ML-r2SCAN predicts that the (103) face of BaIrAuGa2 in P4/mmm has a surface energy of 0.9 J/m2.

ML-r2SCAN predicts that the (0001) face of CuMn3S6 in P-31m has a surface energy of 0.3 J/m2.

ML-r2SCAN predicts that the (601) face of V8NbCr2 in C2/m has a surface energy of 2.6 J/m2.

ML-r2SCAN predicts that the (111) surface of Nb6ZnC3Sb2 in Cmcm has a surface energy of 1.6 J/m2.

ML-r2SCAN predicts that the (112) face of RbBaTaO4 in P4/nmm has a surface energy of 0.8 J/m2.

ML-r2SCAN gives the (211) surface of ZnAu2SnO4 in I-42d a surface energy of 0.7 J/m2.

ML-r2SCAN predicts that the (10-13) surface of Sr3NiCu2 in P-3m1 has a surface energy of 0.5 J/m2.

ML-r2SCAN+rVV10 gives the (116) face of CuV2NW2 in I-4m2 a surface energy of 3.1 J/m2.